Properties predicted by machine learning

amorphous (ZrO₂)₀.₈₂(MgO)₀.₁₈ | ML-r2SCAN with HSE06's shift (remark: a learned potential made the glass; this method failed a lab check) | predicted E_Tauc: 5.2 eV
orthorhombic TiSiPdCl₁₀ [I2₁2₁2₁, No. 24] | ML-r2SCAN meta-GGA | electron effective mass m*: 13 m₀
LaSc2In3S9 [Pm] | ML-r2SCAN meta-GGA | mh: 1.2 m₀
monoclinic Cs₂SrSiO₄ [Pc, No. 7] | ML-r2SCAN meta-GGA | electron effective mass m*: 0.4 m₀